Estimates for ideal, clean interfaces

With ML-r2SCAN+rVV10, we obtain for Ca(001) on HfSiO4(101) (zircon structure) (remark: this method failed a lab check: a work of adhesion's change between two substrates) a work of separation of 1.6 J/m².
Calculations on TbZn(111) covered by WB2(0001) with ML-r2SCAN+rVV10 yield a work of separation of 3.9 J/m².
Calculations on P-31m Ta2N(10-10) on P6/mmm HfB2(0001) with ML-r2SCAN+rVV10 yield a work of separation of 4.7 J/m².
Calculations on Y2C(0001) covered by LaMg2(110) with ML-r2SCAN+rVV10 yield a work of separation of 1.6 J/m².